Output of a DFT surrogate for known or invented materials (not calculations)

Mn₂Sn₃PtO₉ (P-1) | ML-r2SCAN+U and HSE06 | static dielectric constant ε_0 13.0
Fd-3m Ag2MoO4(110) on Pm-3m BaSnO3(110), fit 3 | ML-r2SCAN+rVV10 (remark: this method failed a lab check) | work of separation 1.54 J/m^2
FeCo₁₁MoPt₇ (I4/mmm) | ML-r2SCAN | predicted band gap 0.00 eV
Ti₃ZnC₂ (P6₃/mmc), migration of the Ti vacancy, path: the easiest | ML-r2SCAN on a learned potential's paths | migration energy 2.79 eV
Sc2ZrNbMo4 (P4/mmm), (312) surface | ML-r2SCAN | work function φ 3.43 eV
Pd(111)/cubic perovskite-type KMgF₃(110) interface | ML-r2SCAN+rVV10 with HSE06 band edges | n-type barrier height 4.14 eV
TlCu₃O₂ (I4/mmm) | ML-r2SCAN+U | predicted band gap 1.03 eV
(10-1) Cs₂PuCl₄F₂ surface (C2/m), from the bulk band edges | ML-r2SCAN+U | ionisation energy 6.73 eV
Ag, dilute Si dopant | ML-r2SCAN | enthalpy of solution from the pure element 0.88 eV
P63/mcm Hf5Al3N(10-10) on P-4m2 InGaSb2(100) [zincblende (110)] | ML-r2SCAN+rVV10 with HSE06 band edges (remark: this method failed a lab check) | n-type barrier height -0.13 eV
UPd₂Ge₂ (I4/mmm) | ML-r2SCAN | predicted band gap 0.00 eV
L10-ordered FeAu | ML-r2SCAN | average linear thermal expansivity at room temperature 16.1 ppm/°C
Ba3Ga4 (P213) | ML-r2SCAN+rVV10 | bulk modulus 31.7 GPa
(11-1) Na₄TiGe₂Se₆ surface (C2) | ML-r2SCAN | E_surf 0.28 J/m^2
amorphous SiO₂/HfO₂ interface modified by an oxide layer of 75 at.% Tl and 25 at.% Ag on a cation basis | ML-r2SCAN (remark: a learned potential made the glass; this method failed a lab check; the HfO2 is largely crystalline) | shift in threshold voltage -1.097 V
Rb₂MgGeSe₂S₂ (C2) | ML-r2SCAN+rVV10 | formation enthalpy -1.18 eV atom⁻¹
LiYMo₃O₈ (P3m1), Li-site vacancy (VLi) | ML-DD-RSH-CAM (remark: further charges may be stable) | trap level E_t − E_v (-1/0) 1.00 eV
Nb₈Sb₂TeCS₁₂O (P-43m) | ML-r2SCAN+rVV10 | bulk modulus 75 GPa
Fm-3m HfB12(110) on Pnma GdAlO3(100) | ML-r2SCAN+rVV10 with HSE06 band edges (remark: this method failed a lab check; 4f levels left out) | n-type barrier height 2.61 eV
CsBi(CO₃)₂ (C2/c), neutral C-site vacancy (VC), C-rich conditions | ML-r2SCAN | formation enthalpy 6.12 eV
Al(001)/ZrO₂(101) (tetragonal zirconia type) interface | ML-r2SCAN+rVV10 with HSE06 band edges | n-type barrier height 1.22 eV
CsGaPOsO₈ (P2₁3) | ML-r2SCAN+U | formation enthalpy -1.91 eV atom⁻¹
FeNi₄SbTe₂ (P2/m) | ML-r2SCAN | ħω_p 3.46 eV
La₄Ga₃Ge (Pmm2) | ML-r2SCAN | formation enthalpy -0.77 eV atom⁻¹
amorphous Ti₀.₅₂Si₀.₂₅Y₀.₂₃O₁.₃₂₅N₀.₃₇₄ | ML-r2SCAN (remark: a learned potential made the glass) | predicted E_g (with band tails) 2.39 eV
amorphous Ga₁₇Si₁₅Se₅₃Te₁₅ | an ML model of a learned potential | mass density ρ_m 4.08 g/cm³
Fdd2 Ag2O3(110) on P63mc ZnS(10-10) [4H polytype] | ML-r2SCAN+rVV10 with HSE06 band edges | VBO (film − the substrate) -0.49 eV
amorphous Te₁₉Ge₁₇Se₅₅S₉ | ML-HSE06 (remark: a learned potential made the glass) | predicted band gap excluding tail states 2.04 eV
In28Ga3AsS48 (P-1), (-111) surface | ML-r2SCAN | E_surf 0.34 J/m^2
amorphous 90ZnO–6SiO₂–4HfO₂ (mol%) | ML-r2SCAN+rVV10 (remark: a learned potential made the glass) | energy of formation from the elements -1.79 eV atom⁻¹
Al(SeO₃)F (P-1) | ML-r2SCAN | electron effective mass 1.65 m0
(110) BaFe₂TiN₄ surface (Pmn2₁) | ML-r2SCAN+rVV10 | ionisation energy 2.57 eV